Machine-learning estimates, not calculations

GaS(0001)/BaF₂(110) by estimated r2SCAN+rVV10 => separation work 0.24 J/m2
Ac(111)/Fe₃Al₂Si₄(010) by estimated r2SCAN+rVV10 => separation work 2.59 J/m2
Pd(100)/Sb₂S₃(100) by estimated r2SCAN+rVV10 (remark: this method failed a lab check: work of separation) => separation work 1.77 J/m2
V₂C(110)/Cu₆Sn₅(100) by estimated r2SCAN+rVV10 => separation work 3.62 J/m2